Neural-network predictions for real and hypothetical materials (not simulated directly):

ML-r2SCAN+rVV10 with HSE06 band edges run on C2/m NbTe2(20-1) on P3121 GeO2(10-11) (remark: this method failed a lab check) finished: n-type barrier height = 1.2 eV
ML-r2SCAN run on amorphous SiO2/HfO2 with a mixed-oxide dipole layer (75% In, 25% Sn) (remark: a learned potential made the glass; this method failed a lab check; the HfO2 is largely crystalline) finished: shift in threshold voltage = -0.13 V
ML-r2SCAN run on KBCF6 in P21/c finished: estimated E_gap = 7.7 eV
ML-r2SCAN run on VIrGe in F-43m finished: high-frequency dielectric constant ε∞ (r2SCAN) = 25
ML-r2SCAN run on Ca7Zr(BO3)6 in R-3 finished: high-frequency dielectric constant ε∞ (r2SCAN) = 3.0
ML-r2SCAN run on a-HfO2-Lu2O3-SiO2-Ta2O5 (molar ratio 90.1:3.1:5.2:1.6) (remark: a learned potential made the glass) finished: εs = 18
ML-r2SCAN run on Sc3Co12Ge3B5 in R3m finished: plasma frequency = 1.7 eV
ML-r2SCAN with HSE06 band edges run on BaCsLaS3 in Cmcm, Cs antisite on the Ba site (remark: further charges may be stable) finished: E(0/-1) - E_VBM = 0.7 eV